1. MnIr(112)/NaBr(100) stack: ML-r²SCAN+rVV10 (remark: this method failed a lab check) work of separation 0.76 J/m²
2. Ag(100)/CaMg2N2(0001) stack: ML-r²SCAN+rVV10 (remark: this method failed a lab check) work of separation 1.02 J/m²
3. hexagonal La(0001)/CuInS2(110) stack: ML-r²SCAN+rVV10 (remark: this method failed a lab check) work of separation 2.48 J/m²
4. BiOF(001)/Bi2Sn2O7(110) stack: ML-r²SCAN+rVV10 (remark: this method failed a lab check) work of separation 0.54 J/m²
5. HfC(100)/Ba2PdF6(100) stack, fit 2: ML-r²SCAN+rVV10 (remark: this method failed a lab check) work of separation 0.99 J/m²
6. ScGe(001)/CaSO4(001) stack, fit 3: ML-r²SCAN+rVV10 (remark: this method failed a lab check) work of separation 0.53 J/m²
7. hexagonal CdS(11-20)/CaAgP(0001) stack: ML-r²SCAN+rVV10 (remark: this method failed a lab check) work of separation 1.04 J/m²
8. LaSb(100)/MoSi2(001) stack: ML-r²SCAN+rVV10 (remark: this method failed a lab check) work of separation 1.51 J/m²
9. TmMg(111)/Nb2O5(100) stack: ML-r²SCAN+rVV10 (remark: this method failed a lab check) work of separation 3.86 J/m²
10. Re(10-11)/LiZnN(110) stack: ML-r²SCAN+rVV10 (remark: this method failed a lab check) work of separation 3.13 J/m²
11. Ta4N5(100)/rhombohedral InSe(0001) stack: ML-r²SCAN+rVV10 (remark: this method failed a lab check) work of separation 0.93 J/m²
12. LaSF(101)/CuRhO2(01-12) stack: ML-r²SCAN+rVV10 (remark: this method failed a lab check) work of separation 1.26 J/m²
13. Ta2C(01-11)/V3Sb(100) stack: ML-r²SCAN+rVV10 (remark: this method failed a lab check) work of separation 3.94 J/m²
14. Ca(100)/CaH2(100) stack: ML-r²SCAN+rVV10 (remark: this method failed a lab check) work of separation 0.83 J/m²
15. Pm-3m NiAl(110) on Cmcm ZrSi2(001), fit 3: ML-r²SCAN+rVV10 (remark: this method failed a lab check) work of separation 2.64 J/m²
16. YPt3(100)/Gd2Sn2O7(110) stack: ML-r²SCAN+rVV10 (remark: this method failed a lab check) work of separation 1.64 J/m²
17. ZnSe(110)/Ti3B4(001) stack: ML-r²SCAN+rVV10 (remark: this method failed a lab check) work of separation 1.98 J/m²
18. TmTl(100)/t-ZrO2(001) stack, fit 3: ML-r²SCAN+rVV10 (remark: this method failed a lab check) work of separation 2.83 J/m²
19. CoAl(100)/CuAl2(110) stack: ML-r²SCAN+rVV10 (remark: this method failed a lab check) work of separation 5.47 J/m²
20. MgF2(100)/Al(111) stack: ML-r²SCAN+rVV10 (remark: this method failed a lab check) work of separation 0.54 J/m²
21. TiAl3(101)/cubic GeTe(100) stack: ML-r²SCAN+rVV10 (remark: this method failed a lab check) work of separation 2.04 J/m²
22. Na2S(111)/cubic ZnS(110) stack: ML-r²SCAN+rVV10 (remark: this method failed a lab check) work of separation 0.34 J/m²
23. SrGa4(101)/Ba2SnS4(100) [Ama2] stack: ML-r²SCAN+rVV10 (remark: this method failed a lab check) work of separation 0.96 J/m²
24. Ti2GaN(0001)/BiGaO3(001) stack: ML-r²SCAN+rVV10 (remark: this method failed a lab check) work of separation 3.30 J/m²